Estimates, from a fitted model

# ML-estimated volume per atom [Å³/atom]; ML-estimated characteristic Debye temperature [kelvin]; ML-estimated incompressibility [GPa]; ML-estimated enthalpy of formation [eV/atom]; ML-estimated heat conductivity [W/(cm K)]
Fe<sub>14</sub>Sc<sub>2</sub>B | 12.63, 433, 142, -0.14, 0.160
SnTe<sub>3</sub>H<sub>6</sub>I<sub>3</sub>BrO | 24.6, 131, 12.5, -0.40, 0.0084
Na4Ce2Si5O15 | 13.26, 482, 80, -3.15, 0.0258
K<sub>2.4</sub>Cs<sub>0.6</sub>InCl<sub>6</sub> | 30.0, 175, 15.7, -1.96, 0.0080
PbTiCaO<sub>5</sub> | 13.29, 399, 115, -2.50, 0.0230
Er<sub>2</sub>B<sub>2</sub>Se<sub>5</sub>Cl<sub>2</sub> | 24.5, 189, 29.1, -1.30, 0.0131
FO<sub>3</sub>ScSr<sub>2</sub> | 14.91, 453, 106, -3.66, 0.0251
Al<sub>2</sub>Ba<sub>3</sub>N<sub>4</sub> | 17.76, 313, 83, -1.14, 0.0194
CuGa<sub>3</sub>Ca | 18.56, 322, 69, -0.40, 0.387
LaB<sub>2</sub>IO<sub>4</sub> | 15.93, 306, 55, -2.80, 0.0373
Rb<sub>2</sub>Ge<sub>2</sub>O<sub>5</sub> | 17.78, 282, 40.1, -2.04, 0.0206
Rb2ReBr6 | 32.5, 124, 14.8, -1.23, 0.0065
Nb<sub>11</sub>Cu<sub>5</sub>O<sub>30</sub> | 11.75, 424, 131, -2.45, 0.0233
Nd2Br3N | 26.8, 190, 38.5, -2.13, 0.0123
Ru<sub>2</sub>SmCa<sub>3</sub>O<sub>9</sub> | 12.51, 452, 142, -2.54, 0.0239
Cs<sub>4</sub>H<sub>9</sub>O<sub>2</sub>N<sub>3</sub> | 16.39, 173, 13.9, -0.72, 0.0090
CuH<sub>6</sub>C<sub>10</sub>N<sub>2</sub>Cl<sub>2</sub>O<sub>4</sub> | 12.05, 269, 14.5, -0.25, 0.0231
Rb<sub>3</sub>SbF<sub>7</sub> | 18.82, 203, 24.0, -2.73, 0.0075
GdTiNaO4 | 12.68, 473, 115, -3.25, 0.0196
GaIn5H16N2O14 | 9.32, 391, 59, -1.23, 0.0190
LaH<sub>2</sub>NSeO<sub>7</sub> | 12.64, 288, 37.8, -1.46, 0.0123
CdH₅C₃SBrN₃ | 13.65, 209, 13.0, -0.11, 0.0110
LaAs12 | 23.3, 264, 46.7, -0.26, 0.0158
Cs2ZnGeO4 | 18.91, 255, 53, -2.00, 0.0161